Estimates, from a fitted model

For each compound: ML-estimated mean atomic volume [Å³]; ML-estimated melting point [kelvin]; ML-estimated Debye temperature [K]
Ba23PPr6 = 55.4, 913, 106
Tb3CoS3Zn2 = 19.36, 1622, 298
Na2Tm2Al2TeO10 = 11.33, 1822, 533
K2Ca4SGe4O16 = 14.73, 1527, 389
ScTe8V4 = 24.3, 1352, 216
VWF11 = 14.26, 343, 209
KBiP2S7 = 24.6, 889, 206
DyAl6 = 18.87, 1351, 427
K2Mn3S4O12 = 14.42, 977, 344
GdGe3Ir = 18.80, 1576, 285
CrP6H5BrN2O4 = 14.82, 711, 295
SrH2O2 = 11.96, 1016, 337
Se0.94S0.06 = 27.5, 465, 151
NaFeBO3 = 10.82, 1275, 483
LaAgO2 = 19.25, 1956, 250
H7SeC7BrN2 = 12.14, 520, 228
Fm-3m KRb2ErCl6 = 32.8, 1080, 180
DyMgMo2O8 = 14.08, 1539, 366
Iba2 V4In4C3O16 = 11.49, 1529, 417
Tl3Cr2P3N12 = 14.39, 1087, 327
Rb3Y2Bi3O9 = 18.91, 1388, 243
Re3Sn7 = 20.8, 1414, 261
Cs11In6Bi9 = 44.6, 736, 101
Na3Eu3InB3Se12 = 25.0, 977, 177